Task: estimate the ML-r2SCAN with hybrid band edges result for an a-Ti0.7Zr0.3O2 gate dielectric on InAs (remark: a learned potential made the glass; this method failed a lab check).
Answer: conduction band discontinuity ΔE_c (positive if higher in Ti0.7Zr0.3O2) 2.12 eV